None of the values below was calculated or measured; each is a machine-learned estimate of what the named method would yield. Some random noise has been added.

ML-estimated HSE06 hybrid DFT binding energy (positive if they attract) (between neutral defects) for Ag on Ge's site next to N on Ge's site in diamond-cubic Ge (Fd-3m): 1.71 eV.
With the ML-estimated HSE06 hybrid DFT functional, the association energy for neutral defects (positive means attraction) for the Se–Re complex (Se_Ge–Re_Si) in zinc-blende SiGe (No. 216, ordered arrangement of the alloy atoms) works out to 2.1 eV.
Going by ML-estimated r2SCAN meta-GGA, the interfacial dopant segregation energy for Hf at an interstitial site placed at the HfGe-on-Si(110) interface (remark: an idealized interface) should be -3.10 eV.
The value we adopt for the ML-estimated HSE06 hybrid DFT pairwise binding energy of the first-neighbour pair formed by the Cu adatom and Br occupying one Se site in ML WSe2 (remark: all defects neutral) is 1.9 eV.
The entry for a complex of F at an interstitial site and a Ti-on-Ga substitution in zinc-blende GaSb (F-43m) records the ML-estimated HSE06 hybrid DFT E_b (neutral defects, positive = bound) as 2.15 eV.
Using ML-estimated r2SCAN+rVV10, we find that the work of separation after relaxation for an overlayer of Cu(111) on TaN-terminated ε-TaN-structured TaN(11-21) with 1.1e15 F atoms per square centimetre at the buried interface (remark: this method has passed no lab check, and failed one on pairs that react) is about 0.21 J/m2.
Within the ML-estimated r2SCAN meta-GGA approximation, the minimum segregation energy (interface minus semiconductor interior, at the most favourable site) for an extra O atom between lattice sites at the Ge(111) face beneath a layer of Pt (remark: an idealized interface) takes the value -0.84 eV.
In this work, the segregation energy per atom (most stable interface position minus a position inside the semiconductor) for the C_i defect at the interface that Si(001) forms with Nb2O5 (remark: an idealized interface; a learned potential made the glass) at the ML-estimated r2SCAN meta-GGA level is -2.5 eV.
The predicted work of separation (relaxed, with the impurity staying on whichever surface gives the lower energy) for the In(101)/ZnO(10-10) stack with S impurities at 1.2e15 cm⁻² between the layers (remark: not checked against measurements), using ML-estimated r2SCAN meta-GGA, is 0.5 J/m2.
At the ML-estimated r2SCAN meta-GGA level, the relaxed separation work for the Nb(110)/MgO(001) stack with 8.5e14 B atoms per square centimetre between the layers (remark: not checked against measurements) is 0.74 J/m2.
The ML-estimated r2SCAN meta-GGA functional places the dopant segregation energy (positive if the dopant prefers the semiconductor interior to every interface site) for Ru at an interstitial site at the interface of ZrSi2 (C49) on Ge(111) (remark: an idealized interface) at about -2.18 eV.
Q: What is the ML-estimated HSE06 hybrid DFT complex binding energy (isolated defects minus complex) for neutral defects for the (Sc_i + S_i) complex in zinc-blende SiGe (an ordered alloy)? A: 1.9 eV.
Method: ML-estimated r2SCAN meta-GGA; property: relaxed separation work; structure: the Mo(110)-on-BaO-terminated BaTiO3(001) interface carrying 7.9 atoms/nm² of Mg (remark: not checked against measurements); value: 0.9 J/m2.
